ML estimates for known or invented materials.

## Cd4Rb3 (Cmcm, no. 63), Cd–Rb exchange defect, charge: 0
ML-DFT-r2SCAN results
formation energy of a pair of neighbouring anti-site defects: 1.17 eV

## Sc2MgAg2SrO8 (P-3, no. 147)
ML-DFT-r2SCAN results
bulk modulus: 132 GPa

## Be3Hg3Te4Se2 (Cm)
ML-r2SCAN+rVV10 results
mean κ_lat at 300 K with no phonon–isotope scattering (r2SCAN phonon BTE): 0.95 W/m·K

## amorphous Ge16As67Se17 (at.%)
ML-r2SCAN+rVV10 results
remark: a learned potential made the glass
density: 4.71 g cm⁻³

## amorphous TiO2-HfO2-CaO-P2O5 (molar ratio 63.6:17.4:16.4:2.6)
ML-r2SCAN+rVV10 results
remark: a learned potential made the glass
formation energy per atom: -3.38 eV/atom

## single-layer WSi2N4 on a NbC(100) electrode
ML-r2SCAN+rVV10 with HSE06 band edges results
remark: this method failed a lab check
electron Schottky barrier: 0.48 eV

## MgBaSb2 (P4/nmm, no. 129)
ML-r2SCAN+rVV10 results
formation energy: -0.93 eV/atom

## Ca67Zr8Si7B18 glass (at.%)
ML-DFT-r2SCAN results
remark: a learned potential made the glass
density: 2.05 g cm⁻³

## Ag3In8MgY2Ca2 (I-4, no. 82)
ML-DFT-r2SCAN results
intrinsic resistivity at 300 K: 31.4 μΩ-cm

## La2Sb on GaP(110)
ML-DFT-r2SCAN results
specific interface energy γi: -0.88 J m-2

## amorphous Hf57La33Cu10 oxide
ML-r2SCAN+rVV10 results
remark: a learned potential made the glass
Young's modulus: 112 GPa

## amorphous Ge17Sb12Te43S28
ML-r2SCAN+rVV10 results
remark: a learned potential made the glass
formation energy per atom: -0.08 eV/atom